Estimates for ideal, clean interfaces

Crystal	Functional	Remark	Result
P42/mnm V8N(110)/Im-3m V(100) interface	ML-estimated r²SCAN+rVV10	-	interface separation energy 5.3 J/m2
P4/nmm TaMoN(001) on P63/mmc CrSb(10-10)	ML-estimated r²SCAN+rVV10	-	interface separation energy 0.9 J/m2
Tl(0001) bonded to scheelite-structured CaMoO4(112)	ML-estimated r²SCAN+rVV10	this method failed a lab check: a work of adhesion's change between two substrates	work of interfacial separation per unit area 0.4 J/m2
I4/m Hf5Te4(100)/Fd-3m Si(110) interface	ML-estimated r²SCAN+rVV10	this method failed a lab check: work of separation	interface separation energy 1.5 J/m2
F-43m GaSb(110)/C2221 Y3TaO7(100) interface	ML-estimated r²SCAN+rVV10	-	interface separation energy 0.7 J/m2
Pm-3m ZrRu(110)/P63/m LaBr3(10-10) interface	ML-estimated r²SCAN+rVV10	this method failed a lab check: work of separation	interface separation energy 0.7 J/m2
P-62m Pd2Si(11-21)/C2/c Nb2O5(100) interface	ML-estimated r²SCAN+rVV10	this method failed a lab check: work of separation	interface separation energy 1.3 J/m2
Pd(111) bonded to CrB-structured TaB(101)	ML-estimated r²SCAN+rVV10	this method has passed no lab check, and failed one on pairs that react	work of interfacial separation per unit area 4.6 J/m2
P63/mmc Tl(0001)/P63/mmc PtSn(10-10) interface	ML-estimated r²SCAN+rVV10	-	interface separation energy 1.3 J/m2
P-6m2 NbN(10-10) on I4/mmm Pt2Si(100)	ML-estimated r²SCAN+rVV10	-	interface separation energy 1.9 J/m2
Fm-3m TiC(100)/P42/mnm FeGa3(001) interface	ML-estimated r²SCAN+rVV10	this method failed a lab check: work of separation	interface separation energy 2.1 J/m2
Pm-3m TlBr(110)/Pm-3m BaSnO3(100) interface	ML-estimated r²SCAN+rVV10	-	interface separation energy 0.6 J/m2